Machine-learning estimates, not calculations

crystal; space group; case; method; result
4H-CSi; P6₃mc; pair made of titanium on the silicon site and the cobalt interstitial (Ti_Si–Coᵢ); estimated HSE06; pairing energy for Fermi level at the valence band maximum (isolated defects minus complex) 0.53 eV
alpha-Al2O3; R-3c; S on O's site next to a vacancy of O; ML-HSE06; pairing energy for S_O× + Va_O× ⇌ (S_O-Va_O)× (isolated defects minus complex) 0.42 eV
alpha-quartz SiO2; P3221; Nb on Si's site next to Sr on Si's site; surrogate HSE06; pairing energy for Nb_Si• + Sr_Si′′ ⇌ (Nb_Si-Sr_Si)′ (isolated defects minus complex) 2.26 eV
zinc-blende GaP; F-43m; F on P's site next to interstitial Co; ML-HSE06; pairing energy for F_P′ + Coᵢ× ⇌ (F_P-Coᵢ)′ (isolated defects minus complex) 1.78 eV